A fitted model's guesses for materials that may not exist (not calculations).

Q: What does ML-RPBE give for the InHf2N (10-10) surface (P6_3/mmc)?
A: The ΔE_ads(CH3) at the RPBE level is 0.30 eV.

Task: estimate the ML-RPBE result for the (11-22) surface of Mn2Ru5 (P63/mmc).
Answer: RPBE adsorption energy of N -1.06 eV

Task: estimate the ML-RPBE result for the ZnCr2C (10-10) surface (P6_3/mmc).
Answer: RPBE adsorption energy of N -0.46 eV

Task: estimate the ML-BEEF-vdW, on RPBE's structures result for the (12-32) surface of YP (R3).
Answer: BEEF-vdW hydrogen adsorption energy E_ads 0.21 eV

Q: What does ML-r²SCAN give for the Co4Hf4Si7 (100) surface (I4/mmm)?
A: The ΔE_ads(H2O) at the r²SCAN level is -1.24 eV.

Task: estimate the ML model of the study of adsorption in HSE06+D4 (starting from r2SCAN's structures) result for the (20-1) surface of Cs4OsSe4 (C2/m).
Answer: H adsorption energy (HSE06+D4) -0.14 eV

Q: What does ML-RPBE give for the Mo6HfS8 (10-1) surface (P1)?
A: The ΔE_ads(OH) at the RPBE level is -0.56 eV.

Q: What does ML-RPBE give for the Ga4PdMg5 (111) surface (P4/mmm)?
A: The ΔE_ads(OH) at the RPBE level is -1.05 eV.

Q: What does ML-r²SCAN give for the (110) surface of AcCu3V2 (Ama2)?
A: The E_ads(O) from r2SCAN is -2.67 eV.

Q: What does an ML model of the study of adsorption in HSE06+D4 (starting from r2SCAN's structures) give for the Fe2WC8N8 (101) surface (I4/mcm)?
A: The H adsorption energy (HSE06+D4) is -1.43 eV.

Task: estimate the ML-RPBE result for the Fe3ZrGe2 (110) surface (P2_1/m).
Answer: RPBE adsorption energy of O -1.42 eV

Task: estimate the ML-r²SCAN result for the LaCa5Ge3 (0001) surface (P3m1).
Answer: ΔE_ads(NH3) at the r²SCAN level -0.89 eV

Task: estimate the ML model of the study of adsorption in HSE06+D4 (starting from r2SCAN's structures) result for the (11-23) facet of indium(III) telluride (In2Te3) (R-3).
Answer: energy of adsorption of CO from the D4-corrected HSE06 hybrid functional -0.40 eV

Q: What does ML-RPBE give for the Ni4Ta3 (001) surface (I4/mmm)?
A: The RPBE adsorption energy of O is -1.01 eV.

Q: What does ML-RPBE give for the SrSnB2O6 (10-14) surface (R-3)?
A: The RPBE adsorption energy of N is 2.75 eV.

Task: estimate the ML-r²SCAN result for the CoWSi2 (100) surface (P2_1).
Answer: E_ads(H) from r2SCAN -0.41 eV

Task: estimate the ML-RPBE result for the ScNiLa2Se5 (010) surface (Cmc2_1).
Answer: RPBE adsorption energy of H 0.16 eV

Task: estimate the ML-RPBE result for the GaIn5YLa5 (113) surface (Amm2).
Answer: RPBE adsorption energy of H -0.70 eV

Q: What does an ML model of the study of adsorption in HSE06 (starting from r2SCAN's structures) give for the (120) surface of VIr2Pt (Ama2)?
A: The ΔE_ads(CO) at the HSE06 level is -2.20 eV.

Q: What does ML-RPBE give for the CuZrSiAs (001) surface (P4/nmm)?
A: The ΔE_ads(HCOO) at the RPBE level is -1.42 eV.

Q: What does an ML model of the study of adsorption in HSE06+D4 (starting from r2SCAN+rVV10's structures) give for the MoNiCa2O6 (0001) surface (R3)?
A: The S adsorption energy (HSE06+D4) is 0.44 eV.

Task: estimate the ML model of the study of adsorption in HSE06 (starting from r2SCAN's structures) result for the Mn3B4 (011) surface (Immm).
Answer: hydrogen adsorption energy calculated with the HSE06 hybrid functional -0.69 eV

Task: estimate the ML-RPBE result for the Al2IrHf6 (10-10) surface (P-62m).
Answer: ΔE_ads(OH) at the RPBE level -2.27 eV

Q: What does an ML model of the study of adsorption in HSE06+D4 (starting from r2SCAN+rVV10's structures) give for the (110) surface of NiSi (P4/nmm)?
A: The S adsorption energy (HSE06+D4) is -1.25 eV.

Q: What does an ML model of the study of adsorption in HSE06+D4 (starting from r2SCAN's structures) give for the Hf5O9S (10-1) surface (P-1)?
A: The energy of adsorption of CO from the D4-corrected HSE06 hybrid functional is -0.71 eV.

Task: estimate the ML-RPBE result for the Au5Cu2Ru (201) surface (Pbam).
Answer: RPBE adsorption energy of Cl -0.62 eV

Q: What does an ML model of the study of adsorption in HSE06+D4 (starting from r2SCAN's structures) give for the MnAs2 (110) surface (Pnnm)?
A: The energy of adsorption of OH from the D4-corrected HSE06 hybrid functional is 0.08 eV.

Task: estimate the ML model of the study of adsorption in HSE06+D4 (starting from r2SCAN's structures) result for the Ti3LiN4 (20-1) surface (C2/m).
Answer: H adsorption energy (HSE06+D4) -0.25 eV

Q: What does ML-RPBE give for the (0001) facet of nickel germanide (NiGe) (P6_3/mmc)?
A: The ΔE_ads(OH) at the RPBE level is -0.16 eV.

Q: What does an ML model of the study of adsorption in HSE06+D4 (starting from r2SCAN's structures) give for the Au4Ag5Li (010) surface (P-1)?
A: The O adsorption energy (HSE06+D4) is 1.84 eV.

Q: What does ML-r²SCAN give for the Al2Ir3Fe (001) surface (P4/mmm)?
A: The ΔE_ads(COOH) at the r²SCAN level is -1.79 eV.

Q: What does ML-r²SCAN give for the Ta3Fe7Co2 (010) surface (P-1)?
A: The E_ads(F) from r2SCAN is -1.99 eV.